Estimates, from a fitted model

Columns: ML-estimated linear expansion coefficient [×10⁻⁶ K⁻¹]; ML-estimated highest zone-centre phonon frequency [meV]; ML-estimated atomic volume [Å³/atom]; ML-estimated melting point [kelvin]
Be$_{1.2}$Zn$_{1.8}$N$_{2}$ (Ia-3, no. 206): 11 103 9.41 1692
Pb0.9Cd0.1Se: 20 8.03 28.4 1234
RhBiO$_{3}$: 9 76.7 12.34 1418
RePt$_{2}$: 6.8 22.0 14.73 2267
DyB4I: 10 126 13.48 2259
As$_{7.8}$P$_{0.2}$O$_{8.1}$ (C2/c, no. 15): 27 97.9 17.22 695
Ga2.01SiO4.43F1.8H0.2: 7.1 160 10.23 1478
Ti$_{3}$Si$_{0.67}$Ge$_{0.33}$C$_{2}$: 9 84.4 12.06 2467
Ta2SiF: 9 61.4 14.48 1898
GaTa$_{2}$Si: 7.9 54.5 16.22 1948
BaSb$_{0.8}$P$_{1.2}$O$_{4}$: 13 130 17.49 1217
Y6As: 11 24.3 30.4 1625
Y3Fe5S12: 13 48.0 19.79 1413
Co0.69Zn0.31O: 12 64.4 10.01 1746
Co$_{2}$Ga$_{2}$BaSi$_{2}$O$_{10}$: 9 125 12.40 1759
SrBe$_{13}$: 10 106 10.37 1775
Zn$_{13}$Pr: 20 30.5 16.00 1086
WAlN$_{3}$: 5.6 122 12.50 1574
V0.98Nb0.02B2: 6.7 117 7.88 3017
Co$_{2}$Lu$_{2}$O$_{7}$: 9 87.3 10.48 1712
AlHf$_{4}$N$_{3}$: 8 68.6 13.53 2720
MgLaGe$_{2}$: 15 33.3 22.8 1476
In$_{0.973}$Te$_{0.98}$S$_{0.02}$ (Fm-3m, no. 225): 23 12.9 29.6 971
K$_{7}$LaTe$_{3}$Mo$_{2}$O$_{20}$: 20 110 15.91 1211
ErNd$_{6}$CsO$_{11}$: 11 76.3 16.57 2266
lanthanum sulfide bromide: 17 34.9 28.2 1506
Ga$_{2}$BeO$_{4}$: 7.6 108 9.24 1906
FeSr$_{2}$N$_{2}$: 14 84.7 18.86 1443
Sc$_{0.95}$Tl$_{0.05}$Br$_{3}$: 23 34.2 30.9 962
VScSr$_{2}$O$_{6}$: 9 103 12.52 2248
CeC: 9 81.2 18.91 2133
La$_{0.8}$Sc$_{0.2}$HO$_{2}$ (Pnma, no. 62): 12 297 12.25 1479